Estimated by a model fitted to DFT

With estimated r2SCAN+rVV10, we obtain for Pm-3m TbZn(100) on Cmce KO(110) (remark: this method failed a lab check: work of separation) an interface separation energy of 2.75 J m-2.

With estimated r2SCAN+rVV10, we obtain for TiGa3(112) [I4/mmm] deposited on LaH2(110) [Fm-3m] an interface separation energy of 1.54 J m-2.

With estimated r2SCAN+rVV10, we obtain for P-3m1 Sc2C(0001) on P6/mmm AlB2(0001) an interface separation energy of 4.25 J m-2.

Calculations on Li(111) [Im-3m] deposited on Li3P(10-10) [P6_3/mmc] with estimated r2SCAN+rVV10 (remark: this method failed a lab check: work of separation) yield an interface separation energy of 0.83 J m-2.

Calculations on VB(010) [Cmcm] deposited on YPd3(100) [Pm-3m] with estimated r2SCAN+rVV10 yield an interface separation energy of 5.33 J m-2.

Calculations on Hf(0001) [P6_3/mmc] deposited on Zr2Si(101) [I4/mcm] with estimated r2SCAN+rVV10 yield an interface separation energy of 3.33 J m-2.

With estimated r2SCAN+rVV10, we obtain for MgAu(111) [Pm-3m] deposited on MgB2(10-11) [P6/mmm] an interface separation energy of 1.76 J m-2.

With estimated r2SCAN+rVV10, we obtain for TiB(001) [Pnma] deposited on LaMg2(100) [Fd-3m] an interface separation energy of 3.08 J m-2.

Calculations on P4/mmm MnPt(001) on Fm-3m Rh(100) with estimated r2SCAN+rVV10 yield an interface separation energy of 5.03 J m-2.

Calculations on YPt3(100) [Pm-3m] deposited on LaAsTe(001) [Pnma] with estimated r2SCAN+rVV10 (remark: this method failed a lab check: work of separation) yield an interface separation energy of 2.48 J m-2.

Calculations on V(110) [Im-3m] deposited on Ni3P(101) [I-4] with estimated r2SCAN+rVV10 yield an interface separation energy of 4.79 J m-2.

With estimated r2SCAN+rVV10, we obtain for Au(111) [Fm-3m] deposited on V3B2(100) [P4/mbm] an interface separation energy of 3.57 J m-2.

Calculations on Ta3AlC2(0001) [P6_3/mmc] deposited on RuAl(110) [Pm-3m] with estimated r2SCAN+rVV10 yield an interface separation energy of 5.59 J m-2.

Calculations on Fd-3m YPt2(110) on Cc Cu2GeS3(010) with estimated r2SCAN+rVV10 (remark: this method failed a lab check: work of separation) yield an interface separation energy of 2.09 J m-2.

With estimated r2SCAN+rVV10, we obtain for SrUO4(01-12) [R-3m] deposited on TlBiTe2(0001) [R-3m] an interface separation energy of 0.31 J m-2.

With estimated r2SCAN+rVV10, we obtain for Os(0001) [P6_3/mmc] deposited on AgCoO2(0001) [P6_3/mmc] (remark: this method failed a lab check: work of separation) an interface separation energy of 2.92 J m-2.

Calculations on ScGe2(021) [Cmcm] deposited on SrTiO3(110) [Pm-3m] with estimated r2SCAN+rVV10 (remark: this method failed a lab check: work of separation) yield an interface separation energy of 1.34 J m-2.

Calculations on Gd2BiO2(001) [I4/mmm] deposited on Mo3Si(100) [Pm-3n] with estimated r2SCAN+rVV10 yield an interface separation energy of 2.93 J m-2.

Calculations on AuZn(100) [Pm-3m] deposited on Pt(111) [Fm-3m] with estimated r2SCAN+rVV10 yield an interface separation energy of 3.89 J m-2.

Calculations on LaOF(101) [P4/nmm] deposited on ThCu2P2(0001) [P-3m1] with estimated r2SCAN+rVV10 yield an interface separation energy of 1.08 J m-2.

With estimated r2SCAN+rVV10, we obtain for TiRu(100) [Pm-3m] deposited on UO3(110) [Pm-3m] (remark: this method failed a lab check: work of separation) an interface separation energy of 3.28 J m-2.

Calculations on Cu3Au(110) [Pm-3m] deposited on Ba2ZrO4(110) [I4/mmm] with estimated r2SCAN+rVV10 (remark: this method failed a lab check: work of separation) yield an interface separation energy of 1.12 J m-2.

Calculations on BeTe(110) [F-43m] deposited on YPtSb(110) [F-43m] with estimated r2SCAN+rVV10 yield an interface separation energy of 0.76 J m-2.

With estimated r2SCAN+rVV10, we obtain for Ag3Sn(001) [Pmmn] deposited on NiSb2(010) [Pnnm] an interface separation energy of 1.22 J m-2.

Calculations on Ca3Ti2O7(100) [Cmc2_1] deposited on ZnO(11-20) [P6_3mc] with estimated r2SCAN+rVV10 yield an interface separation energy of 2.15 J m-2.

With estimated r2SCAN+rVV10, we obtain for WP2(111) [Cmc2_1] deposited on Co(100) [Fm-3m] an interface separation energy of 3.35 J m-2.

With estimated r2SCAN+rVV10, we obtain for W2B(211) [I4/mcm] deposited on YP(100) [Fm-3m] an interface separation energy of 2.72 J m-2.

Calculations on HfO2(100) [P4_2/nmc] deposited on MgAl2C2(0001) [P-3m1] with estimated r2SCAN+rVV10 yield an interface separation energy of 1.43 J m-2.

With estimated r2SCAN+rVV10, we obtain for Al(111) on top of Sr-terminated SrZrO3(010) (remark: this method failed a lab check: a work of adhesion's change between two substrates) a work of interfacial separation per unit area of 1.11 J m-2.

With estimated r2SCAN+rVV10, we obtain for Co(0001) on top of MoN(10−11) (remark: this method has passed no lab check, and failed one on pairs that react) a work of interfacial separation per unit area of 3.41 J m-2.

With estimated r2SCAN+rVV10, we obtain for Ni2Ge(001) [Pnma] deposited on CuGaS2(110) [I-42d] (remark: this method failed a lab check: work of separation) an interface separation energy of 2.13 J m-2.

With estimated r2SCAN+rVV10, we obtain for PtSe2(0001) [P-3m1] deposited on MoO2(100) [P2_1/c] an interface separation energy of 0.5 J m-2.